formula & space group & theory & long-wavelength index of refraction \\
\hline
Ca$_{4}$Sr$_{3}$Br$_{6}$Cl$_{8}$ & Pmma & ML-r2SCAN+rVV10 shifted to the HSE06 gap & 1.73 \\